Sr3InRhO6 (R-3c), Pr on Sr's site
functional: ML-r²SCAN with HSE06 band edges
remark: further charges may be stable; 4f levels left out
(0/+1) thermodynamic transition level above the valence band edge: 2.7 eV

AgCs$_6$I$_5$ (P-3m1, no. 164)
functional: ML-r²SCAN+rVV10
effective mass (holes): 8 m0

Pu$_2$PoSe$_6$ (C2/m, no. 12), T/K = 300
functional: ML-r²SCAN+rVV10
monoisotopic lattice thermal conductivity: 2.7 W/(m·K)

BaTi$_{0.5}$Ge$_{0.5}$O$_3$/BaHf$_{0.5}$Sn$_{0.5}$O$_3$ heterojunction, coherently strained to (001)-oriented PrScO$_3$
functional: an ML model of a dielectric-dependent hybrid with spin–orbit coupling
remark: this method failed a lab check
conduction band offset of BaHf$_{0.5}$Sn$_{0.5}$O$_3$ with respect to BaTi$_{0.5}$Ge$_{0.5}$O$_3$: 2.2 eV